Estimates for ideal, clean interfaces

Calculations on R3c BiAlO3(11-20) on a P6_3mc AlN(11-20) substrate with surrogate r2SCAN+rVV10 yield a W_sep of 2.77 J/m².